{"compound": "AcNaO6Ti2", "space_group": "Imm2, no. 44", "method": "ML-r2SCAN", "hole effective mass along the c axis [m0]": 2.27}
{"compound": "Cl8Ge3Se", "space_group": "R-3m, no. 166", "method": "ML-r2SCAN+U+rVV10", "hole effective mass along the c axis [m0]": 7.2}
{"compound": "K5InCl8", "space_group": "I-4", "method": "ML-r2SCAN+rVV10", "hole effective mass along the c axis [m0]": 10.3}
{"compound": "CeRb5Se5", "space_group": "C2/m, no. 12", "method": "ML-r2SCAN+rVV10", "hole effective mass along the c axis [m0]": 7.6}
{"compound": "BBa2NbO6", "space_group": "Pnma, no. 62", "method": "ML-r2SCAN", "hole effective mass along the c axis [m0]": 5.2}
{"compound": "Ba2Br2CoO6Se2", "space_group": "Pnnm, no. 58", "method": "ML-r2SCAN+U", "hole effective mass along the c axis [m0]": 8.4}
{"compound": "Cu(H2S)(SH)2", "space_group": "Pmc21", "method": "ML-r2SCAN+rVV10", "hole effective mass along the c axis [m0]": 2.94}
{"compound": "B4COCl6", "space_group": "Pnma", "method": "ML-r2SCAN", "hole effective mass along the c axis [m0]": 12.8}
{"compound": "Ba2BiTlSe5", "space_group": "Cmc21", "method": "ML-r2SCAN+rVV10", "hole effective mass along the c axis [m0]": 0.73}
{"compound": "barium dodecahydro-closo-dodecaborate", "space_group": "P31c, no. 159", "method": "ML-r2SCAN", "hole effective mass along the c axis [m0]": 8.7}
{"compound": "P6PbS18Si2Te6Zr3", "space_group": "P2_1/c, no. 14", "method": "ML-r2SCAN", "hole effective mass along the c axis [m0]": 1.65}
{"compound": "Au2C2O6Sr", "space_group": "P-3, no. 147", "method": "ML-r2SCAN+rVV10", "hole effective mass along the c axis [m0]": 10.5}